Machine-learning estimates, not calculations

Crystal, Space group, Case, Theory, Remark, Result
θ-alumina, -, As_Al-W_Al, ML-predicted DFT-HSE06, shallow levels aren't counted, (4+/3+) charge transition level above the VBM 1.89 eV
diamond cubic Si, Fd-3m, interstitial Cu next to interstitial Cu, surrogate DFT-HSE06, shallow levels aren't counted, (+/0) charge transition level above the VBM 0.67 eV
m-hafnium oxide, -, W_Hf-Fe_i, ML-DFT-HSE06, shallow levels aren't counted, (2-/3-) charge transition level above the VBM 5.47 eV
gallium oxide (Ga2O3), C2/m, "helium hopping between interstitial positions, β-phase, charge state +2", ML-DFT-HSE06, -, migration barrier 0.91 eV
gallium nitride (GaN), -, V_N-O_i, surrogate DFT-HSE06, -, "binding energy Eb (V_N (q = +1) + O_i (q = -2) → (V_N-O_i) (q = -1), energy cost of separating the pair) 2.83 eV"
calcium fluoride (CaF2), Fm-3m, "tantalum hopping between interstitial positions, fluorite-type, charge state +5", ML-estimated DFT-r2SCAN, -, migration barrier 3.34 eV
4H-silicon carbide, -, K_Si-C_i, estimated DFT-HSE06, shallow levels aren't counted, (0/-) charge transition level below the CBM 1.5 eV
InGaAs2, P-4m2, "Pd migration by the interstitial mechanism, ordered zinc-blende, charge +2", ML-DFT-r2SCAN, -, migration barrier 0.48 eV
ZnO, P63mc, "N migration by the interstitial mechanism, wurtzite, charge 0", surrogate DFT-r2SCAN, -, migration barrier 1.67 eV
beta-Si3N4, P63/m, Mg on Si's site next to interstitial Cr, ML-DFT-HSE06, shallow levels aren't counted, (-/2-) charge transition level above the VBM 4.9 eV
aluminum nitride (AlN), -, C_Al-C_Al, estimated DFT-HSE06, -, "binding energy Eb (C_Al (q = -1) + C_Al (q = +1) → (C_Al-C_Al) (q = 0), energy cost of separating the pair) 3.32 eV"
HZO (HfZrO4), Pc, "Ge_Hf-V_Zr, ordered alloy phase", surrogate DFT-HSE06, -, "binding energy Eb (neutral defects, energy cost of separating the pair) 0.6 eV"
α-quartz silica, P3221, As_Si-Fe_i, ML-predicted DFT-HSE06, -, "binding energy Eb (As_Si (q = -1) + Fe_i (q = +1) → (As_Si-Fe_i) (q = 0), energy cost of separating the pair) 2.29 eV"
monoclinic zirconia, P21/c, As_O-Fe_i, ML-DFT-HSE06, -, "binding energy Eb (Fermi energy at the conduction band edge, energy cost of separating the pair) 0.38 eV"
rhombohedral LaAlO3, R-3c, Fe on Al's site next to a vacancy of La, ML-predicted DFT-HSE06, -, "binding energy Eb (Fe_Al (q = +1) + V_La (q = -3) → (Fe_Al-V_La) (q = -2), energy cost of separating the pair) 0.73 eV"
InGaZnO4, P2/m, "Re on Zn's site next to interstitial F, an ordered alloy", estimated DFT-HSE06, -, "binding energy Eb (neutral defects, energy cost of separating the pair) 2.73 eV"
zinc sulfide (ZnS), F-43m, "arsenic hopping between interstitial positions, zinc-blende, charge state 0", surrogate DFT-r2SCAN, -, migration barrier 0.58 eV
zinc-blende boron nitride, -, O_N-Sb_B, ML-estimated DFT-HSE06, shallow levels aren't counted, (0/-) charge transition level above the VBM 4.54 eV
A-type lanthanum oxide, -, Ni_La-H_i, surrogate DFT-HSE06, -, "binding energy Eb (Ni_La (q = 0) + H_i (q = +1) → (Ni_La-H_i) (q = +1), energy cost of separating the pair) 0.64 eV"
rutile germanium dioxide, -, Ti_Ge-Zn_Ge, estimated DFT-HSE06, -, "binding energy Eb (Ti_Ge (q = 0) + Zn_Ge (q = +1) → (Ti_Ge-Zn_Ge) (q = +1), energy cost of separating the pair) 0.19 eV"